A fitted model's guesses for materials that may not exist (not first-principles results).

* Rh3Ga2Y3O12 (P63mc, hexagonal): ML-DFT (r2SCAN) electronic permittivity 5.54
* Li2MgH4 (Pbam): ML-DFT (r2SCAN) hole mass 1.10 m_e
* CdOHCl (R3m, rhombohedral): ML-DFT (r2SCAN) (remark: without LO-TO splitting) top optical phonon 3486 cm-1
* C14H12O3 (P-1, triclinic): ML-DFT (r2SCAN) mean electron mass 7.0 m_e
* Fm-3m TiN(100) on I4/m Ga2Te5(101): ML-r2SCAN+rVV10 with HSE06 band edges (remark: this method failed a lab check) electron barrier 0.48 eV
* YSc(BO3)2 (R-3): ML-DFT (r2SCAN) mean lattice thermal conductivity with one isotope of each element at 300 K by the Boltzmann equation in r2SCAN 8.9 W/(m K)
* Ta5CN4 (P63/mmc), (0001) surface: ML-DFT (r2SCAN) adsorption energy of H by r2SCAN -1.09 eV
* SrAsF7 (P-1, triclinic): ML-DFT (r2SCAN) predicted band gap 5.10 eV
* CuGa4ZnSc3 (C2/m, monoclinic): ML-DFT (r2SCAN) bulk modulus 95 GPa
* Mg in the Ni matrix (T = 900 K): ML-DFT (r2SCAN) free energy of segregation to grain boundaries -0.55 eV
* Sn(100) [I41/amd]/GaN(10-10) [P63mc], lattice match 2: ML-r2SCAN+rVV10 (remark: this method failed a lab check) work of separation 1.36 J/m²
* amorphous Si21.1La10.7P2.8O65.3: ML-r2SCAN with HSE06's shift (remark: a learned potential made the glass; this method failed a lab check) predicted Tauc gap 6.60 eV